BaGdAgSe2S (Cmcm, No. 63) | ML-r2SCAN+rVV10 | mh*: 0.79 m0
Te0.86Y0.09S0.05 glass | ML-r2SCAN+rVV10 (remark: a learned potential made the glass) | mass per unit volume: 5.55 g/cm³
YCu2/indium arsenide (001) | ML-r2SCAN with HSE06 band edges (remark: this method failed a lab check) | n-type Schottky barrier height: -0.65 eV
Se0.65As0.23Te0.12 glass | ML-HSE06 (remark: a learned potential made the glass) | predicted bandgap without tail states: 1.90 eV